Surrogate-model predictions for possibly hypothetical materials:

| Crystal | Space group | System | Theory | Remark | Result |
|---|---|---|---|---|---|
| hexagonal Cu1 Ge1 La3 Se7 | P63 | Sb dopant on a Ge site | ML-HSE06 | further charges may be stable | donor ionization energy (0/+) 0.90 eV |
| orthorhombic yttrium titanium oxide (Y4Ti3O12) | Cmme | at 300 K | ML-r2SCAN+rVV10 | - | κL,c 3.02 W/mK |
| Pt(001) on HfC(001) (rock salt structure) | - | - | ML-r2SCAN+rVV10 | - | equilibrium interfacial distance d0 2.07 Å |
| trigonal potassium calcium yttrium chloride (KCaYCl6) | P-31c | - | ML-r²SCAN | - | non-SOC r2SCAN band gap 5.83 eV |